Estimates for ideal, clean interfaces

When Pm-3m TaIr3(100) on I4/mmm Sr3Ti2O7(001) is calculated with ML-r2SCAN+rVV10 (remark: this method failed a lab check: work of separation), the W_sep is 2.8 J/m². When a film of NaCl-type ThGe(100) on tetragonal FePt(001) is calculated with ML-r2SCAN+rVV10, the W_sep is 3.5 J/m². We ran ML-r2SCAN+rVV10 on a film of C49 ZrSi₂(010) on tetragonal Zr₂Si(101) and found that its W_sep is 3.6 J/m². When a film of orthorhombic Pt₂Ge₃(100) on rhombohedral RbHoS₂(11-20) is calculated with ML-r2SCAN+rVV10 (remark: this method failed a lab check: work of separation), the W_sep is 1.2 J/m². When a film of hexagonal Mn₅Ge₃(10-10) on monoclinic TaSe₃(001) is calculated with ML-r2SCAN+rVV10, the W_sep is 1 J/m². We ran ML-r2SCAN+rVV10 on a film of orthorhombic Ag₃Sn(001) on rhombohedral NaInSe₂(10-14) (remark: this method failed a lab check: work of separation) and found that its W_sep is 0.5 J/m². We ran ML-r2SCAN+rVV10 on P6/mmm ThNi2(10-11) on I4/mmm Ba2SnO4(001) (remark: this method failed a lab check: work of separation) and found that its W_sep is 1.1 J/m². When a film of hexagonal Be(10-11) on orthorhombic AgCuS(100) is calculated with ML-r2SCAN+rVV10 (remark: this method failed a lab check: work of separation), the W_sep is 1.7 J/m². We ran ML-r2SCAN+rVV10 on a film of rhombohedral Ga₂O₃(10-11) on rhombohedral AgInO₂(11-20) and found that its W_sep is 1.3 J/m². We ran ML-r2SCAN+rVV10 on a film of tetragonal Sn(100) on rhombohedral RbSmO₂(10-14) (remark: this method failed a lab check: work of separation) and found that its W_sep is 0.6 J/m². When a film of hexagonal Cd(10-10) on hexagonal Pt₂B(10-10) is calculated with ML-r2SCAN+rVV10, the W_sep is 2.4 J/m². We ran ML-r2SCAN+rVV10 on a film of B2 VTc(111) on chalcopyrite AgAlTe₂(110) (remark: this method failed a lab check: work of separation) and found that its W_sep is 2.5 J/m². When a film of fcc Cu(111) on cubic LaNi₂(100) is calculated with ML-r2SCAN+rVV10, the W_sep is 3 J/m². We ran ML-r2SCAN+rVV10 on a film of β-Ta₂N(11-2-1) on tetragonal V₃B₂(100) and found that its W_sep is 5.4 J/m². We ran ML-r2SCAN+rVV10 on a film of Heusler Co₂FeGa(100) on rhombohedral Al₄C₃(0001) (remark: this method failed a lab check: work of separation) and found that its W_sep is 2.6 J/m². We ran ML-r2SCAN+rVV10 on a Cu(001) coating on Sr-terminated SrVO₃(001) (cubic perovskite structure) (remark: this method has passed no lab check, and failed one on pairs that react) and found that its W_sep is 1 J/m².